Estimated by a model fitted to DFT

ordered Hf0.5Zr0.5O2 (Pc), Mn_i–Te_O, chemically ordered alloy | estimated HSE06 (remark: shallow levels aren't counted) | acceptor level (0/−) below E_c 1.14 eV